Estimates for ideal, clean interfaces

ML-predicted r2SCAN+rVV10 run on SrPd₂(111) [Fd-3m]/Hf(0001) [P6₃/mmc] interface finished: work of separation (WoS) = 2.67 J m-2
ML-predicted r2SCAN+rVV10 run on Im-3m Mo(100) on Fd-3m ZrMo2(111) finished: work of separation (WoS) = 5.19 J m-2
ML-predicted r2SCAN+rVV10 run on Dy(10-11) [P6₃/mmc]/ErMg(110) [Pm-3m] interface finished: work of separation (WoS) = 1.97 J m-2
ML-predicted r2SCAN+rVV10 run on SrGeTeO₆(0001) [P312]/SiO₂(101) [I-42d] interface finished: work of separation (WoS) = 0.92 J m-2